Surrogate-model predictions for possibly hypothetical materials (not first-principles results):

We ran an ML model of a dielectric-dependent hybrid + SOC on LaScO₃/LaIn₀.₅Al₀.₅O₃, coherently strained to (001)-oriented LaYO₃ (remark: this method failed a lab check) and found that its electron barrier from the first layer into the second is -0.22 eV. When SrZr0.75Sn0.25O3/Ba0.5Pb0.5Zr0.75Ti0.25O3 on BaGeO3(001) is calculated with an ML model of a dielectric-dependent hybrid + SOC (remark: this method failed a lab check), the electron barrier from the first layer into the second is -1.54 eV. We ran an ML model of a dielectric-dependent hybrid + SOC on Ca₀.₅Pb₀.₅Zr₀.₇₅Ti₀.₂₅O₃/BiYO₃, coherently strained to (001)-oriented LaScO₃ (remark: this method failed a lab check) and found that its electron barrier from the first layer into the second is 0.33 eV. We ran an ML model of a dielectric-dependent hybrid + SOC on PbSnO₃/NaSb₀.₅Ta₀.₅O₃, coherently strained to (001)-oriented KSbO₃ (remark: this method failed a lab check) and found that its electron barrier from the first layer into the second is 0.79 eV.